Neural-network predictions for materials that may not exist

When Ir(111) on a scheelite-type LiYF4(101) substrate is calculated with ML-r2SCAN+rVV10 with HSE06 band edges, the Schottky barrier Φn is 5.00 eV.

We ran ML-HSEsol on Cd8Ga7AlP8S8 in Cm (remark: without LO-TO splitting) and found that its ω_max(Γ) is 424 1/cm.

When monoclinic V3SBr7 in Cm, #8 (at T = 300 K) is calculated with ML-r2SCAN+U+rVV10, the lattice thermal conductivity κ_pure of isotopically pure material is 3.09 W m⁻¹ K⁻¹.

We ran ML-DFT-PBEsol on a (021) slab of orthorhombic CaSr4Si2 in Pbam, #55 and found that its work function Φ is 2.54 eV.